Estimates, from a fitted model

# ML-estimated lattice constant a [Å]; ML-estimated bulk modulus [gigapascals]; ML-estimated Debye characteristic temperature [K]; ML-estimated thermal conductivity [W/(cm K)]; ML-estimated volume per atom [Å³ per atom]
BiCuTb (No. 216) = 5.147, 71, 229, 0.0255, 23.2
Eu₈Ti₃H₁₅ClO₂₅ (No. 173) = 8.28, 92, 408, 0.0252, 10.74
cubic potassium calcium fluoride = 4.432, 50, 419, 0.0436, 16.84
Mn₂.₉₂Sn₁.₀₈ (No. 194) = 5.816, 63, 287, 0.0361, 15.89
Sc₁₀Sb₅Cr (No. 140) = 9.55, 79, 312, 0.0200, 22.4
Co0.15Nb0.15V0.69Cr2.01 (Fd-3m) = 7.28, 220, 511, 0.189, 12.64
Mn₂.₄Pd₀.₆In (No. 215) = 6.34, 85, 282, 0.088, 16.27
MgTiNi₁.₈Pd₀.₂Sb₂ (No. 216) = 6.59, 105, 350, 0.0322, 17.71
SnGa₃ (No. 136) = 7.47, 55, 223, 0.416, 21.5
MnCoN (Fm-3m) = 4.694, 159, 497, 0.094, 10.04
SrZnMnTi₃O₉ (No. 148) = 5.545, 164, 522, 0.0202, 11.23
TmPd₃S₄ (No. 223) = 6.53, 117, 256, 0.053, 18.04
Li₂.₁As₀.₃₇Se₀.₆₃ (No. 225) = 5.610, 34.1, 403, 0.0347, 16.95
Ru₄.₉₃₁₄Ir₀.₁₀₀₆Si₂.₅₃₆Mn₀.₄₃₂ (No. 193) = 7.58, 247, 427, 0.081, 13.27
V₀.₄Mo₀.₆N₀.₅₅ (No. 225) = 4.161, 329, 579, 0.265, 10.89
Ag₄CoFeMnNi (No. 221) = 4.062, 109, 252, 0.271, 14.99
CdCu₂GeSe₂.₇₇S₁.₂₃ (No. 121) = 5.548, 67, 247, 0.0175, 22.0
KH₀.₂F₀.₈ (No. 225) = 6.71, 26.8, 313, 0.0267, 19.82
P₃Ir₇ (No. 146) = 6.74, 294, 300, 0.52, 14.08
EuH₃BaTeO₇ (No. 76) = 7.16, 66, 327, 0.0204, 12.23
ScCuN2 (P4/nmm) = 3.150, 157, 517, 0.227, 10.89
Ba₂Ca₂As₂O (No. 139) = 4.690, 49.9, 258, 0.0109, 26.9
Rb₂MoI₆ (No. 225) = 10.76, 13.0, 104, 0.0060, 39.9
K4MnBr6 (R-3c) = 11.25, 16.9, 168, 0.0093, 32.7
Na₂CaNb₂O₇ (No. 139) = 3.967, 99, 506, 0.0185, 12.80
TeNdCo10 (P6/mmm) = 7.39, 131, 324, 0.124, 13.65
LiTaGa₄ (No. 187) = 4.535, 90, 318, 0.208, 16.17
Cr0.7Ga1.3O3 (R-3c) = 5.366, 217, 638, 0.064, 9.83
Nd₃Tm₃Sc₂Se₁₂ (No. 230) = 10.73, 68, 242, 0.0098, 25.0
CrCsF₆Mn (No. 227) = 10.69, 56, 303, 0.0158, 15.65
SrRu4P12 (Im-3) = 8.00, 171, 560, 0.074, 15.41
Sr₃Cr₂TeO₉ (No. 87) = 5.524, 151, 473, 0.0273, 12.21